Machine-learning estimates, not calculations

Task: estimate the estimated DFT-HSE06 result for the oxygen self-interstitial next to a silicon dopant on an oxygen site (Oᵢ–Si_O) in monoclinic hafnium oxide.
Answer: binding energy E_b (n-type limit, E_F = E_c, positive means attraction) -0.13 eV

Q: What does surrogate DFT-HSE06 give for diffusion of the Fe_Si-Va_Si complex in silicon carbide (SiC) (P6₃mc) (4H, charge state +2)?
A: The migration barrier is 5.74 eV.

Q: What does ML-estimated DFT-HSE06 give for Nb on Ga's site next to Zr on Ga's site in zinc-blende GaP (F-43m)?
A: The binding energy E_b (neutral pair from neutral constituents, positive means attraction) is 0.42 eV.

Task: estimate the estimated DFT-HSE06 result for a sodium dopant on an aluminum site next to a fluorine dopant on an oxygen site (Na_Al–F_O) in rhombohedral lanthanum aluminate.
Answer: binding energy E_b ((F_O-Na_Al) (q = -1) formed from F_O (q = +1) + Na_Al (q = -2), positive means attraction) 0.87 eV

Task: estimate the ML-DFT-HSE06 result for Ga on O's site next to Sb on Zr's site in monoclinic ZrO2 (P21/c) (remark: shallow levels aren't counted).
Answer: trap level E_t − E_v (-/2-) 3.98 eV

Task: estimate the surrogate DFT-HSE06 result for an interstitial lithium atom next to a titanium dopant on a germanium site (Liᵢ–Ti_Ge) in alpha-quartz germanium dioxide (P3₁21) (remark: shallow levels aren't counted).
Answer: trap depth E_c − E_t (+/-) 0.65 eV

Task: estimate the ML-DFT-HSE06 result for diffusion of interstitial carbon in zinc telluride (ZnTe) (charge state +2).
Answer: migration barrier 0.85 eV

Q: What does ML-DFT-HSE06 give for a vacant gallium site next to a lithium dopant on a gallium site (Va_Ga–Li_Ga) in β-gallium oxide (remark: shallow levels aren't counted)?
A: The trap depth E_c − E_t (2+/+) is 3.42 eV.